{"formula": "PrCsP4O12", "sg": "P2_1/c, no. 14", "xc": "ML-DFT-r2SCAN", "mean lattice thermal conductivity with one isotope of each element at 300 K by the Boltzmann equation in r2SCAN [W/(m K)]": 1.17}
{"formula": "RbAsSeO6", "sg": "P312, no. 149", "case": "at 300 K", "xc": "ML-DFT-r2SCAN", "isotopically pure lattice thermal conductivity [W/(m K)]": 8.7}